Estimates from a network trained on simulations for real and hypothetical materials (not simulated directly):

We ran ML-r²SCAN+U on Th2(SO4)3 (space group R-3, No. 148) (300 K) and found that its median phonon MFP for thermal transport is 5 nm.
When BaMgCo2 (space group P4/mmm, No. 123) is calculated with ML-DFT-r2SCAN, the interband part of Im ε(ω) at a photon energy of 5 eV is 3.8.
When Sc3CaO (space group Ama2) is calculated with ML-DFT-r2SCAN, the Fermi-level density of states is 0.7 per eV per atom.
When PrIrO4 (space group P21/c, No. 14) is calculated with ML-DFT-HSE06 (remark: 4f moments left out), the magnetisation μ0M is 0.00 T.
When Rb2Ca(CO3)2 (space group R-3m) is calculated with ML-r²SCAN+rVV10 shifted to the HSE06 gap, the ideal PCE at 0.5 μm absorber thickness (direct transitions only) is 0 %.
We ran ML-DFT-r2SCAN on Sr2PtSn3 (space group Cm, No. 8) and found that its L* value is 78.
We ran ML-r²SCAN+U on cryolite-type sodium hexafluoronickelate(III) and found that its vib. free energy (1000 K) is -299 meV per atom.
When the (10-10) facet of Gd3ZnAlTe7 (space group P63, No. 173) (from the bulk band edges) is calculated with ML-DFT-r2SCAN, the electron affinity χ is 3.9 eV.